Formula	Symmetry	Case	Method	Remark	Result
Dy5Se7	P42/mcm, #132	-	ML-rev-vdW-DF2	4f levels left out	predicted band gap 0.00 eV
body-centered cubic Mo	-	single aluminum impurity atom	ML-r²SCAN	-	heat of solution from its element -0.65 eV
HfO2-MgO glass (32 mol% MgO, balance HfO2)	-	-	ML-r²SCAN	a learned potential made the glass	static dielectric constant 17.2
RaBa4Cl10	I4/m, #87	-	ML-r²SCAN+rVV10	-	mean electron mass 0.78 electron masses